crystal; method; remark; Young's modulus [GPa]
amorphous Co53Al47 oxynitride with 39% N; ML-r²SCAN+rVV10; a learned potential made the glass; 144
a-Y-Si-Al-O-N (cation ratio Y:Si:Al = 51:26:23, N/(N+O) = 0.15); ML-r²SCAN+rVV10; a learned potential made the glass; 114
a-Y–Se–S (40 at.% Y, 46 at.% Se and 14 at.% S); ML-r²SCAN+rVV10; a learned potential made the glass; 55
a-Ta0.46La0.32Hf0.22Ox; ML-r²SCAN+rVV10; a learned potential made the glass; 97
a-Sn0.4In0.24Ti0.2Ga0.16Ox; ML-r²SCAN+rVV10; a learned potential made the glass; 121
amorphous Zr67Al20Ti13 oxide; ML-r²SCAN+rVV10; a learned potential made the glass; 141
a-Si–As–Te (11 at.% Si, 47 at.% As and 42 at.% Te); ML-r²SCAN+rVV10; a learned potential made the glass; 20.7
a-Hf-Sc-O-N (cation ratio Hf:Sc = 56:44, N/(N+O) = 0.31); ML-r²SCAN+rVV10; a learned potential made the glass; 153
amorphous Co–Zr–W alloy (73 at.% Co, 18 at.% Zr and 9 at.% W); ML-r²SCAN; "a learned potential made the glass; the modulus is about 15% above a fully relaxed glass's"; 142
a-Ti0.64La0.24Bi0.07Pb0.05Ox; ML-r²SCAN+rVV10; a learned potential made the glass; 97
a-Hf0.48Ti0.34Ta0.18Ox; ML-r²SCAN+rVV10; a learned potential made the glass; 128
a-Fe–Ga–B (52 at.% Fe, 5 at.% Ga and 43 at.% B); ML-r²SCAN; "a learned potential made the glass; the modulus is about 15% above a fully relaxed glass's"; 219
a-Ga–Ge–C–S (26 at.% Ga, 37 at.% Ge, 4 at.% C and 33 at.% S); ML-r²SCAN+rVV10; a learned potential made the glass; 68
a-Sn–Si–Se (17 at.% Sn, 6 at.% Si and 77 at.% Se); ML-r²SCAN+rVV10; a learned potential made the glass; 15.9
a-Ge–As–Se (44 at.% Ge, 29 at.% As and 27 at.% Se); ML-r²SCAN+rVV10; a learned potential made the glass; 40.0
a-Ge–Sb–S (29 at.% Ge, 29 at.% Sb and 42 at.% S); ML-r²SCAN+rVV10; a learned potential made the glass; 29.9
amorphous Zr25Co50B25; ML-r²SCAN; "a learned potential made the glass; the modulus is about 15% above a fully relaxed glass's"; 161
a-Si0.5Ge0.27Nb0.23Ox; ML-r²SCAN+rVV10; a learned potential made the glass; 54
a-Bi–Te–Se (26 at.% Bi, 7 at.% Te and 67 at.% Se); ML-r²SCAN+rVV10; a learned potential made the glass; 19.6
a-Ta0.51Ti0.38Ga0.11Ox; ML-r²SCAN+rVV10; a learned potential made the glass; 98
amorphous Sb16Ge24Te60; ML-r²SCAN+rVV10; a learned potential made the glass; 23.1
a-Si0.43Ba0.31Zr0.26Ox; ML-r²SCAN+rVV10; a learned potential made the glass; 65
a-La–B–O–H (3 at.% La, 85 at.% B, 5 at.% O and 7 at.% H, density 2.341 g/cm³); ML-r²SCAN+rVV10; a learned potential made the glass; 293
amorphous Ba65Sr35 oxide; ML-r²SCAN+rVV10; a learned potential made the glass; 39.0